Rough figures, taken from calculations and perturbed at random.

What does approximate HSE06 hybrid DFT give for the transition level below conduction band (+1/0) of the Cr–Au complex (Cr_i–Au_Si) in diamond cubic silicon (Fd-3m)? 0.54 eV.
If you need the transition level below conduction band (+3/-1) for the N–Ga complex (NO–GaGe) in argutite (germanium dioxide) (remark: Ga_Ge–N_O(+3) has rearranged away from the named sites), approximate HSE06 hybrid DFT gives about 3.20 eV.
In approximate HSE06 hybrid DFT, the transition level below conduction band (+1/0) associated with Cl on C's site next to interstitial C in 4H-SiC (P63mc) (remark: Cl_C–C_i(+1) has rearranged away from the named sites; Cl_C–C_i(0) has rearranged away from the named sites) is 0.25 eV.
For the C–C complex (CSi–CSi) in 4H-silicon carbide (P63mc), the approximate HSE06 hybrid DFT transition level below conduction band (+2/+1) is about 3.03 eV.
According to approximate HSE06 hybrid DFT, the transition level below conduction band (+2/+1) for W on Hf's site next to a vacancy of O in monoclinic HfO2 (P21/c) equals 2.58 eV.
Approximate HSE06 hybrid DFT | the Sn–C complex (SnIn–CO) in cubic indium oxide (remark: C_O–Sn_In(+5) may not be converged) | transition level below conduction band (+5/+2) | about -0.1 eV
Q: What is the approximate HSE06 hybrid DFT transition level below conduction band (+1/-2) for the vacancy–Zr complex (VY–ZrY) in bixbyite yttrium oxide (remark: the host may rearrange around Zr_Y–v_Y(+1))? A: about 4.65 eV.
Modelling the vacancy–N complex (VLa–NO) in hexagonal lanthanum oxide (P-3m1) with approximate HSE06 hybrid DFT, one finds that the transition level below conduction band (-3/-4) is 2.61 eV.
Next is the N–Sc complex (N_i–Sc_Al) in w-aluminum nitride, where approximate HSE06 hybrid DFT puts the transition level below conduction band (-1/-3) at 0.9 eV.
Applied to the vacancy–Mg complex (VZn–MgZn) in wurtzite zinc oxide, approximate HSE06 hybrid DFT gives the transition level below conduction band (-1/-2) as about 1.14 eV.
For the vacancy–Si complex (VB–SiB) in h-boron nitride (P63/mmc), the transition level below conduction band (-1/-2) expected from approximate HSE06 hybrid DFT is 1.5 eV.
We consider Si on N's site next to interstitial O in β-Si3N4 (P63/m) (remark: Si_N–O_i can rearrange into a lower defect), for which the approximate HSE06 hybrid DFT transition level below conduction band (-1/-3) is 1.01 eV.
